formula & theory & electron barrier [eV] \\
\hline
tin(100) bonded to aluminum phosphate (10$\bar{1}$2) & ML-r²SCAN+rVV10 with HSE06 band edges & 2.65 \\
lead(111) bonded to α-cristobalite-type silica(001) & ML-r²SCAN+rVV10 with HSE06 band edges & 3.27 \\
gold(001) bonded to thorium dioxide (110) & ML-r²SCAN+rVV10 with HSE06 band edges & 4.01 \\
nickel(001) bonded to strontium orthotitanate (001) & ML-r²SCAN+rVV10 with HSE06 band edges & 0.56 \\
nickel(001) bonded to La-terminated lanthanum oxyorthosilicate (010) & ML-r²SCAN+rVV10 with HSE06 band edges & 2.45 \\
lanthanum(111) bonded to lanthanum aluminate (10$\bar{1}$0) & ML-r²SCAN+rVV10 with HSE06 band edges & 1.05 \\
nickel monoaluminide (110) bonded to tantalum pentoxide (110) & ML-r²SCAN+rVV10 with HSE06 band edges & 1.41 \\
Pb(111) on Na2O(111) (antifluorite structure) & ML-r²SCAN+rVV10 with HSE06 band edges & 1.93 \\
sodium(110) bonded to lanthanum oxychloride (001) & ML-r²SCAN+rVV10 with HSE06 band edges & 0.50 \\
thallium(0001) bonded to calcium zirconate (001) & ML-r²SCAN+rVV10 with HSE06 band edges & 1.81 \\
iridium(111) bonded to vanadium pentoxide (001) & ML-r²SCAN+rVV10 with HSE06 band edges & 0.47 \\
antimony(0001) bonded to barium oxide (110) & ML-r²SCAN+rVV10 with HSE06 band edges & 0.87 \\
Co(0001) on LiGaO2(100) (β-NaFeO2 structure) & ML-r²SCAN+rVV10 with HSE06 band edges & 1.72 \\
indium(101) bonded to Pb-terminated lead titanate (100) & ML-r²SCAN+rVV10 with HSE06 band edges & 1.08 \\
Na(110) on GaN(11−20) (wurtzite structure) & ML-r²SCAN+rVV10 with HSE06 band edges & 0.88 \\
silver(001) bonded to yttrium oxyfluoride (0001) & ML-r²SCAN+rVV10 with HSE06 band edges & 2.90 \\
nickel monoaluminide (110) bonded to lanthanum oxyorthosilicate ($\bar{1}$01) & ML-r²SCAN+rVV10 with HSE06 band edges & 2.58 \\
tungsten(110) bonded to sodium tantalate (010) & ML-r²SCAN+rVV10 with HSE06 band edges & 0.11 \\
silver(111) bonded to magnesium tungstate ($\bar{1}$11) & ML-r²SCAN+rVV10 with HSE06 band edges & 0.63 \\
osmium(0001) bonded to lithium metasilicate (100) & ML-r²SCAN+rVV10 with HSE06 band edges & 3.75 \\
tungsten(110) bonded to copper aluminum oxide (01$\bar{1}$2) & ML-r²SCAN+rVV10 with HSE06 band edges & 1.86 \\
iridium(111) bonded to magnesium gallate (001) & ML-r²SCAN+rVV10 with HSE06 band edges & 2.08 \\
titanium(0001) bonded to polar orthorhombic hafnia-type zirconia(110) & ML-r²SCAN+rVV10 with HSE06 band edges & 1.05 \\
Pb(111) on ThO2(111) (fluorite structure) & ML-r²SCAN+rVV10 with HSE06 band edges & 2.51 \\